ML-r2SCAN+rVV10 with HSE06 band edges predicts that MoSe<sub>2</sub> monolayer supported on Pd(111) (remark: this method failed a lab check) has a Schottky barrier height for electrons of 1.01 eV.
ML-r2SCAN+rVV10 with HSE06 band edges predicts that SnS monolayer supported on Cr(110) (remark: this method failed a lab check) has a Schottky barrier height for electrons of 0.96 eV.
ML-r2SCAN+rVV10 with HSE06 band edges gives α-In<sub>2</sub>Se<sub>3</sub> monolayer (octahedral In down) supported on Re(10-10) (remark: this method failed a lab check) a Schottky barrier height for electrons of 0.06 eV.
ML-r2SCAN+rVV10 with HSE06 band edges gives monolayer WSSe (Se side down) on Td-WTe2 (remark: this method failed a lab check) a Schottky barrier height for electrons of 1.26 eV.